Formula, Space group, Theory, Hole density of states mass [m_e]
F5K2Ni, P4/mmm, ML-r2SCAN+U, 8.6
Ba3P2S8, P-3m1, ML-r2SCAN+rVV10, 1.62
C9H14SnN5S3, P63/m, ML-r2SCAN+rVV10, 9.2
Ag5F6Li, Cc, ML-r²SCAN, 8.9